Rough figures, taken from calculations and perturbed at random

SiC, Ru interstitial, q = +2, 3C by approximate r2SCAN => rate-limiting migration barrier (in all three dimensions) 3.09 eV